compound; method; minimum atom–atom distance between film and substrate [angstrom]
PtAl(111) on top of SnO2(100); ML-r²SCAN+rVV10; 1.7
MgF2(100) on top of Sb2Se3(100); ML-r²SCAN+rVV10; 2.8
R-3m Sb2Te3(0001) on Pnnm InS(010); ML-r²SCAN+rVV10; 3.4
P63/mmc Hf(0001) on Fd-3m YNi2(110); ML-r²SCAN+rVV10; 2.5
Li(110) on top of cubic TaN(100); ML-r²SCAN+rVV10; 2.0
Y5Si3(0001) on top of NiSi3P4(100); ML-r²SCAN+rVV10; 2.4
I4/mmm SnF4(001) on Pm-3m HoHg(100); ML-r²SCAN+rVV10; 2.1
V(100) on top of ScPd3(110); ML-r²SCAN+rVV10; 2.5
Al(111) on top of Pd5B2(11-1); ML-r²SCAN+rVV10; 2.3
Ir2Si(010) on top of RbLuO2(0001); ML-r²SCAN+rVV10; 3.5
MgTe(11-20) on top of trigonal Si3N4(10-10); ML-r²SCAN+rVV10; 2.0
Ar(110) on top of Ba2CaWO6(110); ML-r²SCAN+rVV10; 3.2
PaN(110) on top of hexagonal MoTe2(0001); ML-r²SCAN+rVV10; 3.1
NaI(100) on top of Ba4Sb2O(101); ML-r²SCAN+rVV10; 2.7
Y2O3(110) on top of TiO2(101) [I41/amd]; ML-r²SCAN+rVV10; 1.9
W2B(001) on top of B6As(10-11); ML-r²SCAN+rVV10; 2.2
Fm-3m LiCl(100) on C2/m In2Si2O7(110); ML-r²SCAN+rVV10; 1.9
cubic CdS(110) on top of SrO(100), lattice match 2; ML-r²SCAN+rVV10; 2.3
Fm-3m Ag(100) on P4/nmm AgLaOS(102), fit 3; ML-r²SCAN+rVV10; 2.3
InI(010) on top of Pd(110); ML-r²SCAN+rVV10; 2.6
P63/mmc Na3Sb(10-10) on Immm RbO(011); ML-r²SCAN+rVV10; 2.2
hexagonal CdS(11-20) on top of PbBrF(001); ML-r²SCAN+rVV10; 3.0
Pnma NiGe(101) on P63/mmc MoSe2(0001); ML-r²SCAN+rVV10; 2.5
F-43m InAs(110) on Fm-3m RaF2(110); ML-r²SCAN+rVV10; 2.2
I4/m Nb21S8(100) on Pm-3m CuAu3(111); ML-r²SCAN+rVV10; 2.6
Pnma Ca3SiO(110) on P63mc ZnS(10-10) [4H polytype]; ML-r²SCAN+rVV10; 2.3
Ga3PO7(11-20) on top of HfSe3(001); ML-r²SCAN+rVV10; 2.6
Cu3VS4(110) on top of W2C(101); ML-r²SCAN+rVV10; 2.0
F-43m GaP(110) on Fd-3m Gd2Sn2O7(110); ML-r²SCAN+rVV10; 1.9
Fm-3m SrF2(111) on P21 Te2O5(001), fit 2; ML-r²SCAN+rVV10; 2.2
Ta(110) on top of LaFeO3(100); ML-r²SCAN+rVV10; 2.0
Fm-3m LiF(100) on Im-3m Mo(110), fit 3; ML-r²SCAN+rVV10; 2.5